Predictions of a model fitted to DFT for real and hypothetical materials

compound & space group & case & theory & remark & result \\
\hline
film of cubic gold(100) on cubic gallium arsenide (100) & - & - & ML-r2SCAN+rVV10 with HSE06 band edges & this method failed a lab check & electron barrier 0.9 eV \\
Fm-3m NaBr(100) on I41/amd HfSiO4(101) & - & - & ML-r2SCAN+rVV10 with HSE06 band edges & - & valence offset (film less substrate) 0.9 eV \\
film of cubic platinum(110) on cubic copper(I) iodide (110) & - & - & ML-r2SCAN+rVV10 with HSE06 band edges & this method failed a lab check & electron barrier 1.7 eV \\
Re2MgO6 & P42/mnm & Sn on Re's site & ML-r2SCAN with HSE06 band edges & further charges may be stable & transition level above valence band (0/-1) 0.4 eV \\
R-3 In6WO12(0001) on Fd-3m CoAl2O4(111) & - & - & ML-r2SCAN+rVV10 with HSE06 band edges & - & valence offset (film less substrate) -2.0 eV \\
AlCo$_{34}$Au$_3$(10$\bar{1}$0) & P6$_3$/mmc & - & ML-r²SCAN & - & surface energy 2.0 J/m² \\
Zr$_5$O$_3$N$_3$(0001) & P$\bar{3}$1m & - & ML-r²SCAN & - & work function 4.2 eV \\
gallium nitride (10$\bar{1}$0) contacted by Zr$_5$Ge$_3$ & - & - & ML-r2SCAN with HSE06 band edges & this method failed a lab check & electron barrier 0.8 eV \\
ZnY$_5$(20$\bar{2}$1) & P$\bar{6}$2m & - & ML-r²SCAN & - & surface energy 1.0 J/m² \\
V2RuOs & Fm-3m & - & ML-r²SCAN & - & bulk modulus 285 GPa \\
selenium in rhodium at 600 K & - & - & ML-r²SCAN & - & free energy of segregation to grain boundaries -1.1 eV \\
a-Se-Ga (12 at.% Ga, balance Se) & - & - & ML-r2SCAN+rVV10 & a learned potential made the glass & formation energy -0.1 eV/atom \\
C$_6$H$_{20}$CuNiO$_{16}$ & P$\bar{1}$ & - & ML-r2SCAN+U & without LO-TO splitting & top optical phonon 3673 cm⁻¹ \\
Co-P-Ti-C metallic glass (13 at.% P, 8 at.% Ti and 3 at.% C, balance Co) & - & - & ML-r²SCAN & a learned potential made the glass; the modulus is about 15% above a fully relaxed glass's & Young's modulus 161 GPa \\
vanadium(V) oxide arsenate(1 1 0) & Cmmm & - & ML-BEEF-vdW, on RPBE's structures & - & adsorption energy of H by BEEF-vdW -0.8 eV \\
amorphous Si40H35C25 at 2.361 g/cm³ & - & - & ML-r²SCAN & a learned potential made the glass & static dielectric constant 10 \\